Estimates for ideal, clean interfaces

F-43m InP(110) on I-43d Th3P4(110); ML-estimated r²SCAN+rVV10; work of separation W_sep 1.3 J/m²
hexagonal MnAs (10-11) deposited on cubic Nb3Ge (111); ML-estimated r²SCAN+rVV10; work of separation W_sep 3 J/m²
rutile IrO2 (110) deposited on cubic Co2MnGa (100); ML-estimated r²SCAN+rVV10; work of separation W_sep 4 J/m²
tetragonal PtS (100) deposited on tetragonal KN3 (100); ML-estimated r²SCAN+rVV10; work of separation W_sep 0.6 J/m²
P63mc InN(0001)A on F-43m GaN(111)A; ML-estimated r²SCAN+rVV10; work of separation W_sep 2.4 J/m²
orthorhombic CaTi2O4 (001) deposited on tetragonal ZrO2 (100); ML-estimated r²SCAN+rVV10 (remark: this method failed a lab check: work of separation); work of separation W_sep 1.7 J/m²
monoclinic TiS3 (001) deposited on perovskite NdScO3 (001); ML-estimated r²SCAN+rVV10; work of separation W_sep 0.7 J/m²
Pm-3m RuAl(110) on I4/mcm Ta2Ni(211); ML-estimated r²SCAN+rVV10; work of separation W_sep 5.2 J/m²
Fm-3m Au(111) on Pnma GdGaO3(110); ML-estimated r²SCAN+rVV10 (remark: this method failed a lab check: work of separation); work of separation W_sep 0.8 J/m²
cubic YbHg (100) deposited on orthorhombic Cu2SnTe3 (010); ML-estimated r²SCAN+rVV10; work of separation W_sep 2.1 J/m²
CsCl-type HoHg (100) deposited on orthorhombic Ir2Si (100); ML-estimated r²SCAN+rVV10; work of separation W_sep 4.5 J/m²
bcc Cs (111) deposited on hexagonal WC (10-11); ML-estimated r²SCAN+rVV10; work of separation W_sep 0.8 J/m²
trigonal ZrTe2 (0001) deposited on monoclinic TiS3 (10-1); ML-estimated r²SCAN+rVV10 (remark: this method failed a lab check: work of separation); work of separation W_sep 0.3 J/m²
orthorhombic SrSnO3 (001) deposited on rock-salt NaI (110); ML-estimated r²SCAN+rVV10; work of separation W_sep 0.6 J/m²
tetragonal TiAl (110) deposited on cubic TiNiSn (110); ML-estimated r²SCAN+rVV10 (remark: this method failed a lab check: work of separation); work of separation W_sep 3.1 J/m²
Pb (001) in contact with corundum-type In2O3 (11−20); ML-estimated r²SCAN+rVV10 (remark: this method failed a lab check: a work of adhesion's change between two substrates); work of separation W_sep 0.8 J/m²